Predictions of a model fitted to DFT for known or invented materials

Within ML-r2SCAN+rVV10, Ag2InSiTe4 [Fmm2] is found to have an rms band velocity at the Fermi level of 6.38 ×10⁵ m/s.
Within ML-DFT-r2SCAN, Y2Er2CuNi2Pd [Amm2] is found to have an rms band velocity at the Fermi level of 3.96 ×10⁵ m/s.
Within ML-DFT-r2SCAN, ZnAl4As2 [Cmmm] is found to have an rms band velocity at the Fermi level of 9.4 ×10⁵ m/s.
Within ML-DFT-r2SCAN, Sc6C5 [C2/c] is found to have an rms band velocity at the Fermi level of 2.13 ×10⁵ m/s.
Within ML-DFT-r2SCAN, Sc2Au3Sb [Fmmm] is found to have an rms band velocity at the Fermi level of 4.41 ×10⁵ m/s.
Within ML-r2SCAN+rVV10, Ti8In3Pb4O24 [R-3m] is found to have an rms band velocity at the Fermi level of 2.39 ×10⁵ m/s.
GaSn7 [Immm] was studied in ML-DFT-r2SCAN, where its rms band velocity at the Fermi level equals 13.5 ×10⁵ m/s.
Within ML-DFT-r2SCAN, Ti3In6Ga4Pd6 [Ia-3d] is found to have an rms band velocity at the Fermi level of 3.46 ×10⁵ m/s.
Within ML-DFT-r2SCAN, Nb2Si3Cr [R-3m] is found to have an rms band velocity at the Fermi level of 2.84 ×10⁵ m/s.
Ca2Pt9Zn [P4/mmm] was studied in ML-DFT-r2SCAN, where its rms band velocity at the Fermi level equals 3.90 ×10⁵ m/s.
Y3MgCu4 [R-3m] was studied in ML-DFT-r2SCAN, where its rms band velocity at the Fermi level equals 4.47 ×10⁵ m/s.
Within ML-DFT-r2SCAN, Co4Cu2Rh3Au15 [Pbam] is found to have an rms band velocity at the Fermi level of 4.64 ×10⁵ m/s.
Ba7Ga24Ni14Pd7 [I4mm] was studied in ML-DFT-r2SCAN, where its rms band velocity at the Fermi level equals 3.89 ×10⁵ m/s.
Within ML-DFT-r2SCAN, palladous oxide [R3m] is found to have an rms band velocity at the Fermi level of 2.50 ×10⁵ m/s.
Fe2CoNi2 [I4/mmm] was studied in ML-DFT-r2SCAN, where its rms band velocity at the Fermi level equals 5.69 ×10⁵ m/s.
Within ML-DFT-r2SCAN, Y2Pt4Ge3Sb [P-4m2] is found to have an rms band velocity at the Fermi level of 5.49 ×10⁵ m/s.
Within ML-DFT-r2SCAN, Ta4V3Fe [Pmmm] is found to have an rms band velocity at the Fermi level of 3.47 ×10⁵ m/s.
Ti2Ag6Zn [P-3m1] was studied in ML-DFT-r2SCAN, where its rms band velocity at the Fermi level equals 4.17 ×10⁵ m/s.
CoZnGe [P21/m] was studied in ML-DFT-r2SCAN, where its rms band velocity at the Fermi level equals 4.20 ×10⁵ m/s.
K8Nb10Zn15Cr12C15 [C2/c] was studied in ML-DFT-r2SCAN, where its rms band velocity at the Fermi level equals 1.98 ×10⁵ m/s.
Pt2AuGa [P21/m] was studied in ML-DFT-r2SCAN, where its rms band velocity at the Fermi level equals 8.6 ×10⁵ m/s.
Within ML-r2SCAN+rVV10, Y6IrBi2 [P-62m] is found to have an rms band velocity at the Fermi level of 2.75 ×10⁵ m/s.
Ba14ScVGa14Ge22 [C2/m] was studied in ML-DFT-r2SCAN, where its rms band velocity at the Fermi level equals 3.50 ×10⁵ m/s.
La3Pt2CuIn3 [P-62m] was studied in ML-DFT-r2SCAN, where its rms band velocity at the Fermi level equals 4.35 ×10⁵ m/s.
K3La2MgS6 [C2/m] was studied in ML-r2SCAN+rVV10, where its rms band velocity at the Fermi level equals 1.35 ×10⁵ m/s.
Within ML-DFT-r2SCAN, Zr3Sc5V12GaRh3 [Pmmm] is found to have an rms band velocity at the Fermi level of 1.71 ×10⁵ m/s.
Y4SiS3 [Pm-3m] was studied in ML-DFT-r2SCAN, where its rms band velocity at the Fermi level equals 7.38 ×10⁵ m/s.
Ca2Pt2Ga [Immm] was studied in ML-DFT-r2SCAN, where its rms band velocity at the Fermi level equals 6.70 ×10⁵ m/s.
Ba6IrNi [C2/m] was studied in ML-r2SCAN+rVV10, where its rms band velocity at the Fermi level equals 3.37 ×10⁵ m/s.
Within ML-DFT-r2SCAN, Ru2MoGa [Fm-3m] is found to have an rms band velocity at the Fermi level of 3.16 ×10⁵ m/s.
CaSc9Al4Zn6SiAu5 [P4/nmm] was studied in ML-DFT-r2SCAN, where its rms band velocity at the Fermi level equals 3.40 ×10⁵ m/s.
Within ML-DFT-r2SCAN, Mg5InGa8Ag2Pt [I4/mmm] is found to have an rms band velocity at the Fermi level of 9.1 ×10⁵ m/s.